| Formula | Space group | Case | Method | Remark | Defect formation energy at mid-gap under the most favorable growth conditions [eV] |
|---|---|---|---|---|---|
| monoclinic HgTeS3 | P21 | point defect Li_Hg | an ML model of the study of a defect (r2SCAN, against HSE06's band edges, with one trapped carrier's self-interaction removed) | further charges may be stable | 0.13 |